Source of all values: a machine-learned model estimating the named method's output, not calculations or measurements. Some random noise has been added.

Next is Cd(0001) on V-terminated VB$_2$(0001) (aluminium diboride structure) with O at 7.4 atoms per nm² where the two meet (remark: not checked against measurements), where surrogate r2SCAN meta-GGA puts the relaxed work of separation (impurity left on the energetically preferred surface) at 0.72 J m-2.
Note on the interface between W(110) and SiO$_2$(111) (α-cristobalite structure) containing 1.0e15 N atoms per square centimetre (remark: not checked against measurements): work of separation with surrogate r2SCAN meta-GGA is 0.2 J m-2.
Density functional theory with surrogate r²SCAN+rVV10 puts the interfacial work of separation (both surfaces relaxed, impurity retained by the one that binds it more strongly) for Au(111) in contact with O-terminated PtCoO$_2$(0001) (delafossite structure) across an interface containing B at 1/4 monolayer coverage (remark: this method has passed no lab check, and failed one on pairs that react) at about 2.1 J m-2.
Turning to the Ag(111)/W$_2$C(101) (ζ-Fe2N structure) junction incorporating S impurities at 3.5e14 cm⁻² (remark: this method has passed no lab check, and failed one on pairs that react), the surrogate r²SCAN+rVV10 relaxed separation energy per unit area amounts to 1.13 J m-2.
Note on Sn(100) in contact with RuB$_2$(110) (ruthenium diboride structure) across an interface containing H at a dose of 3.6e14 cm^-2 (remark: this method has passed no lab check, and failed one on pairs that react): relaxed adhesion energy (work per area to split the interface, minimized over which surface keeps the impurity) with surrogate r²SCAN+rVV10 is about 1.3 J m-2.
Evaluating the work of separation (relaxed, with the impurity staying on whichever surface gives the lower energy) for the Sn(100)/Mo-terminated Mo$_2$B(001) (CuAl2 structure) junction incorporating 13.1 atoms of H per square nanometre (remark: not checked against measurements) with surrogate r2SCAN meta-GGA gives 0.6 J m-2.
For a layer of Ru(0001) on a substrate of LiAlO$_2$(100) (γ-LiAlO2 structure) with S at a dose of 1.4e15 cm^-2 sandwiched between them (remark: not checked against measurements), the relaxed work of separation expected from surrogate r2SCAN meta-GGA is about 0.4 J m-2.
Checked the surrogate r²SCAN+rVV10 impurity-modified work of separation for the interface between Ru(0001) and GeO$_2$(0001) (quartz structure) containing 0.77 ML of B (remark: this method failed a lab check: a work of adhesion's change between two substrates) and got 1.4 J m-2.
